ML estimates for possibly hypothetical materials (not simulated directly):

formula	space group	system	theory	remark	result
bilayer of CuAlH2Se6	-	-	ML-r²SCAN+rVV10	this method failed a lab check	work of adhesion 0.294 J/m2
amorphous As26Ge19Se55	-	-	ML-r²SCAN with HSE06's shift	a learned potential made the glass; this method failed a lab check	predicted optical gap E_opt from Tauc extrapolation 1.50 eV
Cs8Sb2Te	Pmma	temperature: 300	ML-r2SCAN	-	mean κ_lat at 300 K with no phonon–isotope scattering (r2SCAN phonon BTE) 0.269 W/mK
TiPd2CuAl2	P-3m1	(11-20) surface	ML-r2SCAN	-	H2O adsorption energy using the regularized-restored SCAN (r²SCAN) functional -0.83 eV
amorphous La43Sc23B17Y17 oxynitride with 42% N	-	-	ML-r2SCAN	a learned potential made the glass	dielectric constant κ (static) 23.3
CoSi on amorphous HfO2	-	-	ML-r2SCAN	a learned potential made the glass; this method failed a lab check	effective workfunction Φ_eff 4.10 eV
IrSbTe4	P-3m1	(0001) surface	ML-RPBE	-	workfunction 4.68 eV
CaPtTeO6	P-31c	-	ML-r²SCAN+rVV10	-	shear modulus G 58 GPa
Y4GaSbS9	Aea2	temperature: 300	ML-r2SCAN	-	mean κ_lat at 300 K with no phonon–isotope scattering (r2SCAN phonon BTE) 1.02 W/mK
Mg5Ag3	P4/mmm	(110) surface	ML-r2SCAN	-	workfunction 3.97 eV
CsTlGa2Cl8	R-3	-	ML-HSE06	-	predicted energy band gap 5.64 eV
bilayer of Ta2Pd3Pt5	-	-	ML-r²SCAN+rVV10	this method failed a lab check	work of adhesion 0.438 J/m2